# Predictions of a model fitted to DFT for materials that may not exist

ML-r2SCAN meta-GGA run on Ba5Bi5O13 in C2 finished: electronic dielectric constant = 6.16